Approximate values: calculated results with some random noise added.

The conduction band step from In$_{0.875}$Al$_{0.0625}$Ga$_{0.0625}$P to In$_{0.8125}$Ga$_{0.1875}$As obtained with approximate HSE06 with spin–orbit coupling for In0.875Al0.0625Ga0.0625P/In0.8125Ga0.1875As on InP(001) is about -0.44 eV.
Here the conduction band step from Al$_{0.5625}$Ga$_{0.4375}$P to AlP for AlGaP (56.25% Al)/AlP on a (110) AlP substrate is given by approximate HSE06 with spin–orbit coupling as -0.3 eV.
Question: For a Na0.5K0.5NbO3/BiGa0.5Al0.5O3 heterostructure, (001) orientation, at the in-plane lattice constant of BiAl0.5Ga0.5O3 (remark: this method failed a lab check: barrier for electrons), what is the conduction band step from K$_{0.5}$Na$_{0.5}$NbO$_{3}$ to BiAl$_{0.5}$Ga$_{0.5}$O$_{3}$ in approximate dielectric-dependent hybrid with spin–orbit coupling? Answer: 0.8 eV.
Next is Ca$_{0.5}$Pb$_{0.5}$Zr$_{0.25}$Hf$_{0.75}$O$_{3}$/SrZrO$_{3}$ on a (001) SrZrO$_{3}$ substrate (remark: this method failed a lab check: barrier for electrons), where approximate dielectric-dependent hybrid with spin–orbit coupling puts the conduction band step from Ca$_{0.5}$Pb$_{0.5}$Zr$_{0.25}$Hf$_{0.75}$O$_{3}$ to SrZrO$_{3}$ at about 0.05 eV.
